Surrogate-model predictions

Compound; Theory; Remark; Work of separation per unit area [J m⁻²]
P63/mmc Dy(0001) on Pm-3m Ba3SnO(110); ML-estimated r2SCAN+rVV10; -; 1
P-3m1 Ta2C(10-10) on I4/mmm Ca4P2O(001); ML-estimated r2SCAN+rVV10; this method failed a lab check: work of separation; 1.97
PtGe(001) with a LaRu2(100) overlayer; ML-estimated r2SCAN+rVV10; -; 2.99
NbGa3(001) with a HgIn(01-12) overlayer; ML-estimated r2SCAN+rVV10; -; 1.85